Machine-learning estimates (not calculations):

magnesium selenide [Fm-3m, cubic], Se self-interstitial, in the growth that favours it most by ML-r²SCAN+rVV10 with HSE06 band edges (remark: further charges may be stable) -> formation energy (EF = Eg/2) 2.4 eV
amorphous tantalum bismuth oxide (Bi/(Ta+Bi) = 0.37) by ML-r²SCAN+rVV10 (remark: a learned potential made the glass) -> density 8.2 g/cm³
Immm LiC(011) on C2/m In2Si2O7(110) by ML-r²SCAN+rVV10 with HSE06 band edges -> hole barrier from LiC into In2Si2O7 0.9 eV
NbPTe3Se [P-1, triclinic] by ML-r²SCAN+rVV10 -> shear modulus G 14 GPa
Ta in Rh at 850 K by ML-DFT-r2SCAN -> grain boundary segregation free energy -0.2 eV
(P,La)Ox-inserted amorphous SiO2/HfO2 (inserted cations: 50% P, 50% La) by ML-DFT-r2SCAN (remark: a learned potential made the glass; this method failed a lab check; the HfO2 is largely crystalline) -> ΔVth -0.49 V
amorphous SrAlON (30 at.% Sr, 20 at.% Al, 30 at.% O and 20 at.% N) by an ML model of a learned potential -> density 4.0 g/cm³
CdSr16S17 [P21/m, monoclinic] by ML-DFT-r2SCAN -> high-frequency dielectric constant ε∞ (r2SCAN) 4.4
film of Hf2Si on InGaP2(110) by ML-r²SCAN with HSE06 band edges (remark: this method failed a lab check) -> Schottky barrier to the conduction band 0.7 eV
TlPb on top of a-ZrO2, interfacial oxygen 4.5 nm⁻² by ML-DFT-r2SCAN (remark: a learned potential made the glass; this method failed a lab check) -> metal gate effective work function 4.7 eV
antifluorite potassium sulphide, Sr-on-K substitution by ML-DFT-HSE06 (remark: further charges may be stable) -> ε(0/+1) − Ev 3.3 eV
NbTi [Pm-3m, cubic], neutral Nb vacancy, Nb-rich by ML-DFT-r2SCAN -> formation energy 2.3 eV